Estimates, from a fitted model

Columns: ML-estimated C11 [GPa]; ML-estimated volume per atom [Å³/atom]
FeSn3 [Pm-3m] = 140, 20.9
TbTa0.1P0.9O4 = 260, 12.37
C2Sb = 150, 16.25
Fe1.47Ni0.53 = 160, 12.04
BaRbF3 = 71, 22.0
HfC0.6874Ge0.2946 = 360, 14.35
Hf0.8Nd0.2Cl3.23 = 43, 27.7
Ca2.99Mg0.01Fe1.96Ga0.04Si3O12 = 280, 10.96
Ga2Se12Si3Zn3 = 66, 23.9
Si3Ti = 280, 14.28
CuF = 76, 13.38
MgPt = 210, 15.41
HfZn = 160, 18.08
Zn0.185Ca0.555Co0.18Mg0.08Al2O4 = 180, 12.15
CdCl [F-43m] = 29, 26.3
CsF4Gd = 76, 18.55
AlCr2Mn = 180, 13.05
Cs0.1K0.9 = 4.2, 79.4
GaLi3Sb2 = 65, 21.4
Ti0.44V0.56 = 160, 15.46
B2HfNdNi2 = 260, 13.79
Mn0.09Zn0.91TiO3 = 310, 10.63
Cd0.9Pb0.1 = 68, 22.5
Ti0.88V0.12 = 150, 17.13